At the ML-DFT-r2SCAN level, C7H6N4S3 [P3m1, trigonal] shows a hydrostatic d coefficient magnitude of 3.83 pC/N.